Surrogate-model predictions

bixbyite In$_2$O$_3$, diffusion of the Mo$_{In}$-V$_{In}$ complex, q = 0 by surrogate r²SCAN → migration barrier 3.25 eV
hexagonal La$_2$O$_3$ (space group P$\bar{3}$m1, #164), Cu$_{La}$-Zn$_{La}$ complex by estimated HSE → binding energy (positive if they attract) (Cu_La(-2) + Zn_La(-1) → Cu_La–Zn_La(-3)) 0.16 eV